Estimated by a model fitted to DFT

formula	method	remark	separation work [J m-2]
CuAu(101) (P4/mmm) on ScB₂(112̄0) (P6/mmm)	estimated r2SCAN+rVV10	-	3.29
V₆Si₅(110) (Ibam) on RbNdSe₂(101̄4) (R3̄m)	estimated r2SCAN+rVV10	this method failed a lab check: work of separation	1.03
Sc₅Ge₃(101̄0) (P6₃/mcm) on BaO(100) (Fm3̄m)	estimated r2SCAN+rVV10	this method failed a lab check: work of separation	1.57
MgF₂(110) (P4₂/mnm) on BN(110) (F4̄3m)	estimated r2SCAN+rVV10	-	0.58
SrHfO₃(001) (Pnma) on GaAs(100) (F4̄3m)	estimated r2SCAN+rVV10	-	1.03
TiAl(110) (P4/mmm) on RbYS₂(112̄0) (R3̄m)	estimated r2SCAN+rVV10	this method failed a lab check: work of separation	0.92
KErS₂(0001) (R3̄m) on Si(100) (Fd3̄m)	estimated r2SCAN+rVV10	-	0.36
HoRh(111) (Pm3̄m) on Th(111) (Fm3̄m)	estimated r2SCAN+rVV10	-	3.22
Ti(101̄0) (P6₃/mmc) on PaAs(100) (Fm3̄m)	estimated r2SCAN+rVV10	-	3.1
MgO₂H₂(0001) (P3̄m1) on BaAl₂O₄(0001) (P6₃22)	estimated r2SCAN+rVV10	-	1.27
LaCu₂(0001) (P6/mmm) on La₃TaO₇(110) (Cmcm)	estimated r2SCAN+rVV10	this method failed a lab check: work of separation	1.03
Gd₂BiO₂(001) (I4/mmm) on BaCeO₃(010) (Pnma)	estimated r2SCAN+rVV10	this method failed a lab check: work of separation	2.22